Ba2In2Mg2Sr (space group R-3m, #166) | ML-DFT (r2SCAN) | bulk modulus 22.1 GPa
ordered Hf1.5Zr1.5Ru2 (space group Pbam, #55) | ML-DFT (r2SCAN) | formation energy -0.61 eV per atom
ZrGe2 in contact with AlSb(110) | ML-DFT (r2SCAN) | interface energy 0.82 J/m²
In0.8125Ga0.1875As/In0.5625Al0.25Ga0.1875P on In0.375Al0.625As(001) | ML-HSE06 + SOC (remark: this method failed a lab check) | electron barrier from the first layer into the second 0.84 eV
As2CsInZn (space group C2/m, #12) | ML-r2SCAN+rVV10 | static dielectric constant 14.9
Al4Na2O7(0001) slab (space group P-3, #147) | ML-DFT (r2SCAN) | ionization potential 4.53 eV
AlAs2Tl (space group P-4m2, #115), Al vacancy hopping, ion charge: 3, path: the easiest | ML-r2SCAN+rVV10 on a learned potential's paths | migration barrier 1.83 eV
Mg5Sc3(111) slab (space group Im-3m, #229) | ML-RPBE | adsorption energy of O by RPBE -3.08 eV
Fe2NiPt (space group P4/mmm), Fe migration by the vacancy mechanism, path: the easiest | ML-r2SCAN on a learned potential's paths | migration barrier 0.86 eV
Pm-3m FeNi3(100) on Fd-3m Ca2Nb2O7(110) | ML-r2SCAN+rVV10 with HSE06 band edges (remark: this method failed a lab check) | electron barrier 0.75 eV
Th4Zr2Si3N12 (space group P-1) | ML-DFT (r2SCAN) | shear modulus 91 GPa
non-crystalline As45Sb13S42 | ML-r2SCAN+D3 (remark: a learned potential made the glass) | estimated gap without tail states 1.66 eV
amorphous Hf87W13 oxide | ML-r2SCAN+rVV10 (remark: a learned potential made the glass) | Young's modulus 123 GPa
HgI3Zn(201) slab (space group P4/mbm, #127), from the bulk band edges | ML-r2SCAN+rVV10 | ionization potential 6.15 eV
Co3Ge2Sn (space group P6/mmm, #191) | ML-DFT (r2SCAN) | resistivity at 300 K 8.9 μΩ cm
Mg2Au2Zn3 (space group C2/m) | ML-DFT (r2SCAN) | plasma frequency 6.86 eV
YCuBi2 (space group P4/nmm), (201) surface | ML-DFT (r2SCAN) | surface energy 0.63 J/m²
PoSe5Te (space group P21/m, #11) | ML-DFT (r2SCAN) | formation energy 0.00 eV per atom
NdZn(110)/MgF2(110) | ML-r2SCAN+rVV10 with HSE06 band edges (remark: this method failed a lab check; 4f levels left out) | electron barrier 1.97 eV
As2CdMgZn (space group P3m1, #156) | ML-DFT (r2SCAN) | formation energy -0.38 eV per atom
BGe2Na5P4Sn (space group I-42d, #122) | ML-DFT (r2SCAN) | bulk modulus 35.9 GPa
BiCuS2(001)/LaGaO3(100) stack | ML-r2SCAN+rVV10 (remark: this method failed a lab check) | work of separation 0.81 J/m²
non-crystalline 80.2SiO2–17.4La2O3–2.4Sc2O3 (mol%) | ML-hybrid DFT (HSE06) (remark: a learned potential made the glass) | estimated gap with tail states 5.81 eV
LaSe in contact with Si(111) | ML-r2SCAN with HSE06 band edges (remark: this method failed a lab check) | electron barrier 0.63 eV